These calculated values have been blurred a little, so none is exact

wurtzite GaN in P6₃mc, complex formed by a nitrogen vacancy defect and carbon replacing gallium (VN–CGa) | approximate DFT-HSE06 (remark: C_Ga–v_N can rearrange into a lower defect) | (1+/2+) defect level above the top of the valence band: 2.72 eV
SiC in F4̄3m, Fᵢ migration, 3C, -1 charge state | approximate DFT-r2SCAN (remark: At the lowest form or the saddle a carrier is only weakly bound, and spreads over much of the supercell; At the highest saddle the closed shell isn't the lowest electronic state) | 3D migration barrier: 3.18 eV
monoclinic ZrO₂, complex formed by a zirconium vacancy defect and germanium replacing zirconium (VZr–GeZr) | approximate DFT-HSE06 (remark: the host may rearrange around Ge_Zr–v_Zr(0); the host may rearrange around v_Zr(0); v_Zr can rearrange into a lower defect) | binding energy for Ge_Zr⁰ + Vac_Zr⁰ → (Ge_Zr-Vac_Zr)⁰ (> 0 is attractive): 0.89 eV
zinc-blende GaAs in F-43m, As on Ga's site next to Sn on Ga's site | approximate DFT-HSE06 | (1+/2+) defect level above the top of the valence band: 1.12 eV
diamond cubic Si, complex formed by substitutional selenium and substitutional germanium (SeSi–GeSi) | approximate DFT-HSE06 | binding energy for Ge_Si⁰ + Se_Si⁰ → (Ge_Si-Se_Si)⁰ (> 0 is attractive): 0.26 eV
α-quartz GeO2 in P3121, N on O's site next to P on Ge's site | approximate DFT-HSE06 (remark: the host may rearrange around N_O(+2)) | binding energy for Fermi level at the host's own trapped hole's level (> 0 is attractive): -1.94 eV
corundum (Al₂O₃), complex formed by a hydrogen interstitial defect and hafnium replacing aluminum (Hᵢ–Hf_Al) | approximate DFT-HSE06 | binding energy for Hf_Al¹⁺ + Hᵢ¹⁻ → (Hf_Al-Hᵢ)⁰ (> 0 is attractive): 1.89 eV
rhombohedral perovskite LaAlO₃, complex formed by strontium replacing lanthanum and calcium replacing lanthanum (SrLa–CaLa) | approximate DFT-HSE06 | binding energy for Ca_La⁰ + Sr_La⁰ → (Ca_La-Sr_La)⁰ (> 0 is attractive): 0.25 eV
zinc-blende ZnSe in F-43m, N on Se's site next to N on Se's site | approximate DFT-HSE06 (remark: the host may rearrange around N_Se–N_Se(+2)) | (2−/2+) defect level above the top of the valence band: 0.64 eV
BN in F4̄3m, Znᵢ migration, zinc-blende, +2 charge state | approximate DFT-r2SCAN | 3D migration barrier: 1.86 eV
B1 MgO, complex formed by a hydrogen interstitial defect and scandium replacing magnesium (Hᵢ–Sc_Mg) | approximate DFT-HSE06 | binding energy for neutral pair from neutral constituents (> 0 is attractive): 3.2 eV
wurtzite ZnO in P6₃mc, complex formed by a zinc vacancy defect and chlorine replacing oxygen (VZn–ClO) | approximate DFT-HSE06 | (0/1+) defect level above the top of the valence band: 0.57 eV
wurtzite AlN in P6₃mc, complex formed by silicon replacing aluminum and germanium replacing aluminum (SiAl–GeAl) | approximate DFT-HSE06 | binding energy for Ge_Al¹⁺ + Si_Al¹⁺ → (Ge_Al-Si_Al)²⁺ (> 0 is attractive): -0.82 eV
ordered Hf₀.₅Zr₀.₅O₂ in Pc, complex formed by magnesium replacing hafnium and fluorine replacing oxygen (MgHf–FO), modeled as an ordered alloy | approximate DFT-HSE06 | binding energy for F_O¹⁺ + Mg_Hf²⁻ → (F_O-Mg_Hf)¹⁻ (> 0 is attractive): 0.89 eV
monoclinic HfO₂, complex formed by an oxygen vacancy defect and carbon replacing oxygen (VO–CO) | approximate DFT-HSE06 (remark: C_O–v_O(+8) may not be converged; C_O–v_O(+6) may not be converged) | (6+/8+) defect level above the top of the valence band: 1.25 eV
β-Ga₂O₃, complex formed by a hydrogen interstitial defect and nitrogen replacing oxygen (Hᵢ–N_O) | approximate DFT-HSE06 | binding energy for N_O¹⁻ + Hᵢ¹⁺ → (N_O-Hᵢ)⁰ (> 0 is attractive): 1.14 eV
YOF in R-3m, Sc migration by the vacancy mechanism, rhombohedral, on Y's site, paired with a vacancy of Y, charge -3 | approximate DFT-HSE06 | energy barrier for migration within the (0 0 1) plane: 3.04 eV
Cu2O in Pn-3m, Zr migration by the interstitial mechanism, cuprite, charge +2 | approximate DFT-r2SCAN (remark: r2SCAN's barrier changed by -0.39 eV from the smaller supercell to the larger, so it may not be converged in the cell's size; In r2SCAN another form that isn't compact lies up to 0.2 eV below the one that the barrier counts from; The lowest form's or the saddle's largest moves, in the smaller cell and then in HSE06, add up to over 0.8 Å, so HSE06's value is less sure; At the highest saddle the closed shell isn't the lowest electronic state) | 3D migration barrier: 1.1 eV
zinc-blende InP in F-43m, C on P's site next to O on P's site | approximate DFT-HSE06 | binding energy for Fermi energy at the conduction band edge (> 0 is attractive): 0 eV
β-Si3N4 in P63/m, Hf on Si's site next to Si on N's site | approximate DFT-HSE06 | (2−/1−) defect level above the top of the valence band: 4.77 eV
alpha-quartz SiO₂ in P3₂21, complex formed by sulfur replacing oxygen and nitrogen replacing oxygen (SO–NO) | approximate DFT-HSE06 (remark: the host may rearrange around N_O–S_O(+2)) | (1+/2+) defect level above the top of the valence band: 0.76 eV
zinc-blende AlAs in F4̄3m, complex formed by a hydrogen interstitial defect and an arsenic vacancy defect (Hᵢ–Vac_As) | approximate DFT-HSE06 | (2−/1−) defect level above the top of the valence band: 2.1 eV
cubic Y₂O₃ in Ia3̄, complex formed by nitrogen replacing oxygen and nitrogen replacing oxygen (NO–NO) | approximate DFT-HSE06 | binding energy for N_O¹⁻ + N_O¹⁻ → (N_O-N_O)²⁻ (> 0 is attractive): -0.27 eV
Ru in P6₃/mmc, Vac_Ru-mediated Pd_Ru diffusion, hcp | approximate DFT-r2SCAN | 3D migration barrier: 2.41 eV
Ge in Fd3̄m, Vac_Ge-mediated As_Ge diffusion, diamond-cubic, -2 charge state, unpaired electrons: 1 | approximate DFT-r2SCAN (remark: At the lowest form or the saddle a carrier is only weakly bound, and spreads over much of the supercell; The program warned of excitonic_instability at the lowest form or on the highest hop, so an electronic state may not be the lowest) | 3D migration barrier: 0.69 eV
C in Fd-3m, Si on C's site next to a vacancy of C | approximate DFT-HSE06 | (1−/0) defect level above the top of the valence band: 1.07 eV
tungstenite (WS₂) in P6₃/mmc, complex formed by a tungsten vacancy defect and tantalum replacing tungsten (VW–TaW) | approximate DFT-HSE06 | binding energy for Fermi energy at mid-gap (> 0 is attractive): -0.26 eV
bixbyite In2O3 in Ia-3, Ga on In's site next to interstitial O | approximate DFT-HSE06 (remark: Ga_In–O_i(-2) is lower with its parts further apart; at or just beyond a band edge in HSE06) | (2−/0) defect level above the top of the valence band: 2.7 eV
2H-MoS2 in P63/mmc, N on S's site next to W on Mo's site | approximate DFT-HSE06 | (1−/0) defect level above the top of the valence band: 0.5 eV
LiTaO₃ in R3c, Sbᵢ migration, rhombohedral, +5 charge state | approximate DFT-r2SCAN | energy barrier for migration within the (0 0 1) plane: 4.4 eV
TiO₂ in P4₂/mnm, Vac_Ti-mediated Y_Ti diffusion, rutile, -5 charge state | approximate DFT-r2SCAN (remark: The guest and the vacancy have formal charges of one sign, so they may repel, and be kept together only by the definition) | ΔEm ([0 0 1] direction): 2.48 eV